Estimates from a network trained on simulations for real and hypothetical materials (not simulated directly):

When AgMg(110) deposited on N-terminated ε-Fe2N-type Ta2N(0001) is calculated with ML-r2SCAN+rVV10 (remark: this method failed a lab check), the work of separation (WoS) is 1.8 J/m^2.